Machine-learning estimates, not calculations

According to ML-r²SCAN+rVV10, P-3m1 PtSe2(0001) on P3121 AlAsO4(0001) (remark: this method failed a lab check: work of separation) has an ideal work of separation of 0.37 J/m^2.